These calculated values have been blurred a little, so none is exact.

The predicted metastable (1−/2−) charge transition level above the VBM for the Na_Cd–Ag_Cd center in cubic CdTe, using approximate DFT-r2SCAN, is about 0.52 eV.
With exchange and correlation described by approximate DFT-r2SCAN, the metastable (1−/2−) charge transition level above the VBM for the Li_i–Y_Hf center in m-HfO2 (remark: some electrons of Y_Hf–Li_i(-2) may be the host's own) is 4.40 eV.
In the approximate DFT-r2SCAN description of F on O's site next to O on N's site in Si2N2O (Cmc21), the metastable (1−/2−) charge transition level above the VBM is 4.08 eV.
If you need the metastable (0/1−) charge transition level above the VBM for the V_Cd–Ga_Cd center in cubic CdTe, approximate DFT-r2SCAN gives 0.4 eV.
